Estimated by a model fitted to DFT

At the ML-predicted r²SCAN+rVV10 level, YZn(100) grown on FePt(001) shows an ideal work of separation of 3.8 J/m².

At the ML-predicted r²SCAN+rVV10 level, BaF₂(111) grown on Li₂O(111) shows an ideal work of separation of 0.3 J/m².